amorphous Ge63Sb26Sn5Te6 by ML-r²SCAN+rVV10 (remark: a learned potential made the glass) → density ρ 5.67 g/cc
tetragonal Ti$_3$N$_3$F (space group P4/mmm, no. 123) by ML-DFT-r2SCAN → electron-phonon resistivity at 300 K 40.7 uOhm cm
tetragonal Rb$_2$KTaSe$_4$ (space group I-42m, no. 121) by ML-HSE06+D3 → estimated energy band gap 2.93 eV
LaPd$_3$ contact to InGaAs$_2$(001) by ML-DFT-r2SCAN → specific interface energy γ$_i$ 0.02 J/m^2